ML estimates

When Rb2Al2Si3O10 (space group Fdd2) is calculated with ML-DFT-r2SCAN, the total (electronic + ionic) dielectric constant is 6.8.
We ran ML-r2SCAN+rVV10 with HSE06 band edges on Au(001) on SrO-ended SrTiO3(001) (cubic perovskite structure) and found that its n-type barrier height is 1.93 eV.